Calculated results with some random noise added

Compound; Symmetry; Case; Method; Remark; Result
c-Si; -; Ga-Ga pair (GaSi–GaSi); approximate HSE06; -; E_bind for Ga_Si⁻¹ + Ga_Si⁻¹ + 2 h⁺ → (Ga_Si–Ga_Si)⁰ (> 0 is attractive) 0.87 eV
polar orthorhombic HfO2; Pca21; Hf-vacancy-assisted migration of Hf-site Zr, q = -4; approximate r2SCAN; The r2SCAN search in 96 sites also met a path whose top is at only about 2.3 eV; migration barrier within the (0 1 0) plane 2.93 eV
zinc-blende BAs; F-43m; Si_i diffusion, q = 0; approximate r2SCAN; -; migration barrier for 3D diffusion 1.53 eV
rock-salt MgO; Fm-3m; As_i diffusion, q = +3; approximate r2SCAN; -; migration barrier for 3D diffusion 1.39 eV
wurtzite AlN; -; S-vacancy pair (SN–VN); approximate HSE06; -; double acceptor level (−1/−2) above Ev 5.39 eV
bixbyite Y2O3; -; F-Si pair (FO–SiY); approximate HSE06; -; E_bind for F_O⁺¹ + Si_Y⁻¹ → (F_O–Si_Y)⁰ (> 0 is attractive) 1.25 eV
zinc-blende InP; F-43m; Sn on In's site next to a vacancy of P; approximate HSE06; -; E_bind for Sn_In⁺¹ + V_P⁻¹ → (Sn_In–V_P)⁰ (> 0 is attractive) 0.34 eV
β-Ga2O3; C2/m; Sn-Zn pair (SnGa–ZnGa); approximate HSE06; -; E_bind for Sn_Ga⁺¹ + Zn_Ga⁻¹ → (Sn_Ga–Zn_Ga)⁰ (> 0 is attractive) 0.25 eV
hexagonal BN; -; B-B pair (BN–BN); approximate HSE06; -; double acceptor level (−1/−2) below Ec 0.43 eV
zinc-blende Si0.5Ge0.5; -; As-P pair (AsSi–PGe), an ordered alloy; approximate HSE06; As_Si–P_Ge can rearrange into a lower defect; donor level (+1/0) above Ev 0.71 eV
zinc-blende SiC; -; vacancy-vacancy pair (VC–VSi); approximate HSE06; -; donor level (+1/0) above Ev 1.34 eV
fcc Pt; Fm-3m; Pt-vacancy-assisted migration of Pt-site Cr; approximate r2SCAN; In r2SCAN the guest polarises the host, so that the supercell has 14 Bohr magnetons at the lowest form, and 8 at the saddle; migration barrier for 3D diffusion 1.32 eV
alpha-quartz SiO2; P3221; Al-Ge pair (AlSi–GeSi); approximate HSE06; -; donor level (+1/0) above Ev 0.32 eV
Cu2O; Pn-3m; Ni migration by the interstitial mechanism, cuprite, charge +1, unpaired electrons: 1; approximate r2SCAN; -; migration barrier for 3D diffusion 0.63 eV
orthorhombic NiSi; Pnma; Ni-vacancy-assisted migration of Ni-site Pt; approximate r2SCAN; -; migration barrier height along [0 1 0] 2.37 eV
anatase TiO2; I41/amd; Mo_i diffusion, q = +6; approximate HSE06; -; migration barrier for 3D diffusion 2.87 eV
ZnSe; F-43m; Ga migration by the interstitial mechanism, zinc-blende, charge +1; approximate r2SCAN; -; migration barrier for 3D diffusion 0.96 eV
beta-Si3N4; -; Si-vacancy pair (SiN–VN); approximate HSE06; -; donor level (+1/0) above Ev 1.15 eV
2H-MoS2; P63/mmc; N-vacancy pair (NS–VS); approximate HSE06; -; E_bind for N_S⁰ + V_S⁰ + h⁺ → (N_S–V_S)⁺¹ (> 0 is attractive) 1.17 eV
wurtzite BeO; P63mc; B-B pair (BBe–BBe); approximate HSE06; -; transition level (+2/0) above Ev 6.61 eV
wurtzite GaN; P63mc; K_i diffusion, q = +1; approximate r2SCAN; -; migration barrier within the (0 0 1) plane 0.25 eV
2H-WS2; P63/mmc; Mo on W's site next to a vacancy of S; approximate HSE06; -; E_bind for neutral pair from neutral constituents (> 0 is attractive) -0.88 eV
zircon (ZrSiO4); -; Al-F pair (AlSi–FO); approximate HSE06; -; E_bind for Al_Si⁻¹ + F_O⁰ → (Al_Si–F_O)⁻¹ (> 0 is attractive) 1.11 eV
HfSiO4; I41/amd; Ti on Hf's site next to Y on Hf's site; approximate HSE06; -; E_bind for Fermi level at the valence band maximum (> 0 is attractive) -0.02 eV
baddeleyite (ZrO2); -; Cl-Sc pair (ClO–ScZr); approximate HSE06; the host may rearrange around Cl_O–Sc_Zr(+4); transition level (+4/+2) above Ev 0.8 eV
rutile SnO2; P42/mnm; Au_i diffusion, q = +3; approximate HSE06; -; migration barrier height along [0 0 1] 1.12 eV
ordered Hf0.5Zr0.5O2; Pc; Al-Ti pair (AlHf–TiHf), an ordered alloy; approximate HSE06; Al_Hf–Ti_Hf can rearrange into a lower defect; E_bind for Al_Hf⁻¹ + Ti_Hf⁻² → (Al_Hf–Ti_Hf)⁻³ (> 0 is attractive) 0.07 eV
c-In2O3; -; C-Ge pair (CO–GeIn); approximate HSE06; "the host may rearrange around C_O–Ge_In(+7); C_O–Ge_In(+7) may not be converged; the host may rearrange around C_O–Ge_In(+5); C_O–Ge_In(+5) may not be converged"; transition level (+7/+5) above Ev 0.62 eV
zinc-blende CdTe; -; vacancy-vacancy pair (VCd–VCd); approximate HSE06; "v_Cd–v_Cd(0) can rearrange into a lower defect; the host may rearrange around v_Cd–v_Cd(0); v_Cd–v_Cd can rearrange into a lower defect"; E_bind for V_Cd⁰ + V_Cd⁰ → (V_Cd–V_Cd)⁰ (> 0 is attractive) 1.2 eV
TiC; Fm-3m; He migration by the interstitial mechanism, rock-salt; approximate r2SCAN; -; migration barrier for 3D diffusion 0.5 eV
sinoite (Si2N2O); -; B-vacancy pair (BSi–VO); approximate HSE06; -; E_bind for B_Si⁰ + V_O⁰ → (B_Si–V_O)⁰ (> 0 is attractive) 2.98 eV
alpha-Al2O3; -; vacancy-vacancy pair (VAl–VO); approximate HSE06; the host may rearrange around v_Al–v_O(+2); double donor level (+2/+1) above Ev 0.69 eV